C₃H₃NO₂S₂ (P2₁/c) was studied in ML-r2SCAN+rVV10, where its modulus of elasticity in shear equals 7 GPa.

Al₅SiP₄ (R3m) was studied in ML-PBEsol, where its modulus of elasticity in shear equals 34 GPa.

Within ML-r2SCAN, InY₃N₄ (P2/c) is found to have a modulus of elasticity in shear of 104 GPa.

Within ML-r2SCAN with HSE06 band edges, N incorporated on the O sublattice in GaIn₃O₆ (R3̄) (in the growth that favours it most) (remark: further charges may be stable) is found to have a midgap formation energy of 2.9 eV.

Within ML-HSE06, amorphous Si19Se67S14 (remark: a learned potential made the glass) is found to have an estimated band gap excluding tail states of 2.6 eV.

Mg incorporated on the In sublattice in SnIn₂ZnP₄ (I4̄2m) was studied in ML-HSE06 (remark: further charges may be stable), where its E(0/-1) - E_VBM equals 0.0 eV.

Within ML-r2SCAN, the interface between PdSn₃ and InP(001) is found to have an interface energy per unit area of 0.6 J m-2.

PuPaSe₄ (P4/mmm) was studied in ML-r2SCAN+rVV10, where its Drude plasma frequency equals 0.8 eV.

Within ML-r2SCAN, Nb₁₉.₄W₄.₈Si₄.₃O₇₁.₅ glass (remark: a learned potential made the glass) is found to have a static dielectric constant of 15.

the LaSc₀.₅Y₀.₅O₃/Ba₀.₅Pb₀.₅TiO₃ heterojunction (substrate: KNbO₃(001)) was studied in an ML model of a dielectric-dependent hybrid with spin–orbit coupling (remark: this method failed a lab check), where its conduction band lineup (Ba₀.₅Pb₀.₅TiO₃ measured from LaSc₀.₅Y₀.₅O₃) equals -3.2 eV.

Within ML-r2SCAN, the Bi₂Pb₂O₇(110) surface (Fd3̄m) is found to have a γ_surf of 0.6 J m-2.

A H interstitial in ZnCa₅O₆ (C2/m) (in the growth that favours it most) was studied in ML-r2SCAN with HSE06 band edges (remark: further charges may be stable), where its midgap formation energy equals 0.8 eV.